Machine-learning estimates, not calculations

Cmcm ZrGe₂(010) with a Fm3̄m Pt(111) overlayer / estimated r²SCAN+rVV10 / work of interfacial separation: 4.14 J/m^2
I4/mmm Ca₄As₂O(001) with a P4/mmm TiAlN₂(110) [rock salt (100)] overlayer / estimated r²SCAN+rVV10 (remark: this method failed a lab check: work of separation) / work of interfacial separation: 0.82 J/m^2
Fd3̄m Lu₂Ti₂O₇(110) with a Fm3̄m TaN(100) overlayer / estimated r²SCAN+rVV10 (remark: this method failed a lab check: work of separation) / work of interfacial separation: 1.45 J/m^2
P-6m2 ZrTe(11-20) on I41/amd Sn(100) / estimated r²SCAN+rVV10 / work of interfacial separation: 1.25 J/m^2
R-3m KSmS2(0001) on I4/mmm Bi2O2Te(112) / estimated r²SCAN+rVV10 / work of interfacial separation: 0.46 J/m^2
P4₂/mnm CoF₂(101) with an I4̄2d CdSnP₂(101) overlayer / estimated r²SCAN+rVV10 / work of interfacial separation: 0.62 J/m^2
Pm-3m HoMg(110) on Fm-3m Au(111) / estimated r²SCAN+rVV10 / work of interfacial separation: 3.06 J/m^2
Cmcm Hf₃AlN(021) with an I4₁md NbAs(001) overlayer / estimated r²SCAN+rVV10 / work of interfacial separation: 4.35 J/m^2
P4₂/mnm MgF₂(110) with a Pm3̄m ZrRh₃(100) overlayer / estimated r²SCAN+rVV10 (remark: this method failed a lab check: work of separation) / work of interfacial separation: 0.9 J/m^2
I41md TaAs(001) on Pm-3m YMg(100) / estimated r²SCAN+rVV10 / work of interfacial separation: 3.32 J/m^2
Cmcm Hf₃AlN(001) with an I4/mmm NbPd₃(001) overlayer / estimated r²SCAN+rVV10 / work of interfacial separation: 4.32 J/m^2
Pm3̄m Cu₃Au(100) with a Pm3̄m HoTl(111) overlayer / estimated r²SCAN+rVV10 / work of interfacial separation: 2.69 J/m^2
P3̄c1 Mg₄Nb₂O₉(0001) with a P3₁21 Se(101̄0) overlayer / estimated r²SCAN+rVV10 / work of interfacial separation: 0.52 J/m^2
Fm3̄m HoN(100) with a Pm3̄m Ni₃Si(111) overlayer / estimated r²SCAN+rVV10 (remark: this method failed a lab check: work of separation) / work of interfacial separation: 2.07 J/m^2
Fd3̄m C(111) with a P6₃mc GaN(0001)B overlayer / estimated r²SCAN+rVV10 / work of interfacial separation: 5.17 J/m^2
I4/mmm Pt₂Si(112) with a Fm3̄m Rh(100) overlayer / estimated r²SCAN+rVV10 / work of interfacial separation: 4.1 J/m^2
C2/c LaNbO₄(110) with a P6/mmm LaZn₅(101̄0) overlayer / estimated r²SCAN+rVV10 (remark: this method failed a lab check: work of separation) / work of interfacial separation: 1.02 J/m^2
Fm3̄m PbF₂(111) with a P3̄m1 ThCu₂P₂(0001) overlayer / estimated r²SCAN+rVV10 / work of interfacial separation: 0.82 J/m^2
fluorite-structured CoSi₂(111) covered by Al₃Sc(111) / estimated r²SCAN+rVV10 (remark: this method has passed no lab check, and failed one on pairs that react) / work of separation (WoS): 2.7 J/m^2
Pnnm RuAs₂(010) with a Fm3̄m K₂S(111) overlayer / estimated r²SCAN+rVV10 / work of interfacial separation: 0.3 J/m^2
N-terminated ε-Fe2N-structured Ta₂N(112̄1) covered by Al(001) / estimated r²SCAN+rVV10 (remark: this method has passed no lab check, and failed one on pairs that react) / work of separation (WoS): 2.04 J/m^2
Cmcm InI(001) with a Fm3̄m ThN(111) overlayer / estimated r²SCAN+rVV10 (remark: this method failed a lab check: work of separation) / work of interfacial separation: 1.43 J/m^2
P41212 TeO2(110) on C2/m Zn2V2O7(110) / estimated r²SCAN+rVV10 / work of interfacial separation: 0.76 J/m^2
Pm3̄m FeNi₃(110) with a P6/mmm YSi₂(112̄0) overlayer / estimated r²SCAN+rVV10 / work of interfacial separation: 3.5 J/m^2